Approximate values from a learned model for materials that may not exist (not first-principles results)

Formula & Space group & Case & Method & Remark & Result \\
\hline
tetragonal PrOF & No. 129 & - & ML-r2SCAN meta-GGA & - & ε$_∞$ (r2SCAN) 3.4 \\
In$_{0.3125}$Ga$_{0.6875}$As$_{0.125}$Sb$_{0.875}$–In$_{0.75}$Al$_{0.25}$As heterointerface, coherently strained to (110)-oriented InAs & - & - & ML-HSE06 + SOC & this method failed a lab check & valence-band offset (In$_{0.3125}$Ga$_{0.6875}$As$_{0.125}$Sb$_{0.875}$ minus In$_{0.75}$Al$_{0.25}$As) 0.8 eV \\
Ti$_2$Pd/InAlAs$_2$(001) Schottky contact & - & - & ML-r2SCAN meta-GGA & - & interfacial energy 0.2 J/m² \\
In$_{0.1875}$Al$_{0.8125}$As$_{0.125}$P$_{0.875}$–MgS heterointerface, coherently strained to (001)-oriented GaAs & - & - & ML-HSE06 + SOC & this method failed a lab check & conduction-band offset (MgS minus In$_{0.1875}$Al$_{0.8125}$As$_{0.125}$P$_{0.875}$) 0.5 eV \\
ScB$_{12}$/O-terminated diamond(111) Schottky contact & - & - & ML-r2SCAN meta-GGA & - & interfacial energy -5.8 J/m² \\
Hf3P & Cmcm & (130) surface & ML-r2SCAN meta-GGA & - & vacuum work function 4.0 eV \\
monoclinic Na$_2$SHF & No. 11 & - & ML-r2SCAN meta-GGA & - & electron effective mass 0.4 mₑ \\
monoclinic BiMgO$_5$P & No. 14 & - & ML-HSE06 hybrid DFT & - & estimated energy gap 5.3 eV \\
amorphous Sb13In6Se70Te11 & - & - & ML-r2SCAN+rVV10 & a learned potential made the glass & material density 5.0 g/cm3 \\
La8PdGe2 & C2/m & (11-1) surface & ML-r2SCAN meta-GGA & - & vacuum work function 2.7 eV \\
PuHf2Ni3Se3 & Pnma & - & ML-r2SCAN meta-GGA & - & modulus of elasticity in shear 47 GPa \\
monoclinic GaSbSe$_4$ & No. 12 & - & ML-r2SCAN+rVV10 & without LO-TO splitting & ω$_{max}$(Γ) 257 cm^-1 \\
monoclinic B$_4$V$_2$O$_9$ & No. 12 & - & ML-r2SCAN meta-GGA & - & formation energy per atom -2.6 eV/atom \\
monoclinic URb$_2$Br$_2$I$_4$ & No. 12 & - & ML-r2SCAN+U & - & hole mass 7 mₑ \\
tetragonal Bi$_2$NdS$_4$I & No. 123 & - & ML-r2SCAN meta-GGA & - & clamped-ion dielectric permittivity ε(∞) 9 \\
LiGd2NbO6 & P21/c & at 300 K & ML-r2SCAN meta-GGA & - & lattice thermal conductivity κ$_{pure}$ of isotopically pure material 2.2 W/m·K \\
triclinic C$_{18}$H$_{16}$Cl$_2$Br$_4$O$_2$At$_2$ & No. 2 & - & ML-r2SCAN+rVV10 & - & bulk modulus B$_0$ 11 GPa \\
CsYVBr6 & P312 & - & ML-r2SCAN+U+rVV10 & - & electron effective mass 7 mₑ \\
silicon boron tantalum oxynitride glass (B/(Si+B+Ta) = 0.05, Ta/(Si+B+Ta) = 0.03, N/(N+O) = 0.39) & - & - & ML-r2SCAN+rVV10 & a learned potential made the glass & modulus of elasticity in tension 129 GPa \\
triclinic TiFeCu$_4$O$_6$ & No. 2 & - & ML-HSE06 hybrid DFT & - & estimated energy gap 1.9 eV \\
P63/mmc Hf(0001) on P42/mnm TiO2(100), fit 3 & - & - & ML-r2SCAN+rVV10 with HSE06 band edges & this method failed a lab check & n-type Schottky barrier 0.4 eV \\
SrMg$_2$Sb$_2$(0001) covered by AuSn(10$\bar{1}$1), fit 2 & - & - & ML-r2SCAN+rVV10 with HSE06 band edges & this method failed a lab check & n-type Schottky barrier 0.8 eV \\
tetragonal MoFr$_2$I$_4$ & No. 139 & - & ML-r2SCAN+rVV10 & - & hole mass 2.4 mₑ \\
rhombohedral ScAcO$_3$ & No. 167 & temperature: 300 K & ML-r2SCAN meta-GGA & - & lattice thermal conductivity κ$_{pure}$ of isotopically pure material 4 W/m·K \\
PbS(110) with a HfO$_2$(010) (Pbca) overlayer & - & - & ML-r2SCAN+rVV10 & this method failed a lab check & W$_{sep}$ 1.0 J/m² \\
triclinic BiYSr$_2$B$_4$O$_{11}$ & No. 2 & - & ML-r2SCAN0 & - & static relative permittivity 11 \\
BaGeF$_6$(10$\bar{1}$0) with a BaTe$_3$(100) overlayer & - & - & ML-r2SCAN+rVV10 with HSE06 band edges & - & valence-band offset (BaTe$_3$ minus BaGeF$_6$) 5.5 eV \\
cubic Sc$_2$MgO$_4$ & No. 227 & - & ML-r2SCAN+rVV10 & - & hole mass 2.3 mₑ \\
Sc$_5$Si$_3$(10$\bar{1}$0) with a WSi$_2$(001) overlayer & - & - & ML-r2SCAN+rVV10 & this method failed a lab check & W$_{sep}$ 3.5 J/m² \\
rhombohedral ordered Si$_{1.5}$Sn$_{1.5}$AgPd$_{12}$ & No. 146 & - & ML-r2SCAN meta-GGA & - & bulk modulus B$_0$ 166 GPa \\
film of a-Ti$_{0.6}$N$_{0.4}$O$_{2.2}$ on GaN & - & - & ML-r2SCAN with hybrid band edges & a learned potential made the glass; this method failed a lab check & conduction-band offset (Ti$_{0.6}$N$_{0.4}$O$_{2.2}$ minus GaN) 0.9 eV \\
largely disordered AlBa on amorphous Al2O3 & - & - & ML-r2SCAN meta-GGA & a learned potential made the glass & W$_{sep}$ (unrelaxed) 2.1 J/m² \\